Estimates, from a fitted model

# ML-estimated ΔH_f [eV/atom]
CsUO₃ is -3.2
U₅Pb₃ (P6₃/mcm) is -0.14
MgTh2 is -0.08
PuCu₂ (Fd3̄m) is -0.14
UIn₂ (P6/mmm) is -0.22
Ni₂U₃Rh₆Te₃O₂₆ is -1.7
Th₂Sc is -0.08
UO2Br2 is -2.4